# Predictions of a model fitted to DFT for materials that may not exist (not first-principles results)

orthorhombic MnCr8Co4Ni3 (112) surface (#25) by ML-r²SCAN => workfunction 4.6 eV
Cu3Ni (P63/mmc), (0001) surface by ML-r²SCAN => workfunction 4.9 eV
orthorhombic ZrTiMnSc3 (#31) by ML-r²SCAN => E_f 0.0 eV atom⁻¹
interface between Ta3Ca and ZrO2 by ML-r²SCAN (remark: a learned potential made the glass; this method failed a lab check) => EWF 3.5 eV
orthorhombic SrGaS3 (130) surface (#65) by ML-r²SCAN+rVV10 => surface energy σ 0.4 J/m^2
trigonal nickel antimonate (#162) by ML-r²SCAN+U and HSE06 => electronic contribution to the dielectric constant 3.9
Mg4Be3CuGe4 (F-43m) by ML-r²SCAN => estimated VBM–CBM gap 0.0 eV
Hf2TiS6 (C2/m), Ba on Hf's site by ML-HSE (remark: further charges may be stable) => transition level ε(0/-1) measured from the VBM 0.2 eV
Si2Y2O7 on a 1L MoS2 substrate by ML-r²SCAN with hybrid band edges (remark: a learned potential made the glass; this method failed a lab check) => CBO (insulator − the semiconductor) 3.0 eV
rhombohedral ZnIn2SnO6 (#146), absolute temperature 300 K by ML-r²SCAN => isotopically pure lattice thermal conductivity 7 W/(m·K)
monoclinic La5Au2 (111) surface (#15) by ML-r²SCAN => surface energy σ 0.9 J/m^2
non-crystalline (In2O3)0.538(SiO2)0.231(HfO2)0.231 by ML-r²SCAN+rVV10 (remark: a learned potential made the glass) => density 6.6 g/cm³
As5H6BaCl3N3O2 (C2/c) by ML-HSE => estimated VBM–CBM gap 3.6 eV
amorphous In23Te77 by ML-r²SCAN+rVV10 (remark: a learned potential made the glass) => formation energy per atom -0.1 eV atom⁻¹
CsTh2As3 (P-3m1), (0001) surface by ML-r²SCAN+rVV10 => E_vac − E_VBM 1.5 eV
orthorhombic Y7Ru2Se2 (#44) by ML-r²SCAN => plasma frequency 1.4 eV
CrCo2F6 (P42/mnm), (110) surface by ML-r²SCAN => surface energy σ 0.6 J/m^2
tetragonal Co3ZnGe6 (#139) by ML-r²SCAN => E_f 0.0 eV atom⁻¹
monoclinic KLi4SbO5 (#12), vacant oxygen site by ML-r²SCAN with HSE06 band edges (remark: further charges may be stable) => transition level ε(+1/0) measured from the VBM 2.4 eV
tetragonal Ti5Te4 (121) surface (#87) by ML-r²SCAN => surface energy σ 0.5 J/m^2
Sr2AgIn8 (P4/mmm) by ML-r²SCAN => estimated VBM–CBM gap 0.0 eV
monoclinic LaNiGe2Ir2 (#15) by ML-r²SCAN => E_f -0.7 eV atom⁻¹
Ag2ZnSiSe2S2 (C2) by ML-r²SCAN (remark: without LO-TO splitting) => highest phonon wavenumber at q = 0 (without LO–TO splitting) 484 1/cm
non-crystalline (WO3)0.798(In2O3)0.124(ZnO)0.079 by ML-r²SCAN (remark: a learned potential made the glass) => ε(0) 11